Rough figures, taken from calculations and perturbed at random.

For nitrogen replacing oxygen adjacent to titanium replacing indium in c-indium oxide, the complex binding energy (neutral pair from neutral constituents, > 0 is attractive) expected from approximate DFT-HSE06 is about 1.10 eV.
The approximate DFT-HSE06 functional places the complex binding energy (neutral pair from neutral constituents, > 0 is attractive) for fluorine replacing oxygen adjacent to phosphorus replacing silicon in zircon-type ZrSiO4 at about 2.51 eV.
Result for germanium replacing aluminum adjacent to magnesium replacing aluminum in wurtzite aluminum nitride, approximate DFT-HSE06 level, complex binding energy (neutral pair from neutral constituents, > 0 is attractive): about 5.19 eV.
The value we adopt for the approximate DFT-HSE06 complex binding energy (neutral pair from neutral constituents, > 0 is attractive) of nitrogen replacing oxygen adjacent to hydrogen in an interstitial position in monoclinic IGZO (InGaZnO4) (P2/m, ordered alloy) is 2.11 eV.
The entry for scandium replacing hafnium adjacent to tantalum replacing hafnium in ferroelectric orthorhombic hafnium oxide records the approximate DFT-HSE06 complex binding energy (neutral pair from neutral constituents, > 0 is attractive) as 4.3 eV.
The complex binding energy (neutral pair from neutral constituents, > 0 is attractive) that approximate DFT-HSE06 assigns to an oxygen vacancy adjacent to hydrogen in an interstitial position in B4 zinc oxide (remark: the atom fills the vacancy) is about 0.7 eV.
For reference, the approximate DFT-HSE06 complex binding energy (neutral pair from neutral constituents, > 0 is attractive) for yttrium replacing calcium adjacent to a fluorine vacancy in cubic calcium fluoride is about 1.8 eV.
